Approximate values: calculated results with some random noise added.

If you need the association energy (isolated defects minus complex) for Fermi energy at mid-gap for the carbon-gallium pair (C$_\text{As}$–Ga$_\text{As}$) in GaAs, approximate HSE gives about 0.0 eV.
For the association energy (isolated defects minus complex) for Al$_\text{C}$[+] + As$_\text{C}$[+] → (Al$_\text{C}$–As$_\text{C}$)[2+] for the aluminum-arsenic pair (Al$_\text{C}$–As$_\text{C}$) in C (Fd$\bar{3}$m), the approximate HSE value is 0.16 eV.
The entry for the scandium-tantalum pair (Sc$_\text{Hf}$–Ta$_\text{Hf}$) in ferroelectric orthorhombic HfO$_2$ records the approximate HSE association energy (isolated defects minus complex) for Sc$_\text{Hf}$[−] + Ta$_\text{Hf}$[−] → (Sc$_\text{Hf}$–Ta$_\text{Hf}$)[2−] as about -0.88 eV.
[approximate HSE] The association energy (isolated defects minus complex) for Ca$_\text{Ga}$[0] + Zn$_\text{Ga}$[+] → (Ca$_\text{Ga}$–Zn$_\text{Ga}$)[+] for the calcium-zinc pair (Ca$_\text{Ga}$–Zn$_\text{Ga}$) in beta-Ga$_2$O$_3$ (C2/m) (remark: the host may rearrange around Ca_Ga–Zn_Ga(+1)) is about 0.30 eV.
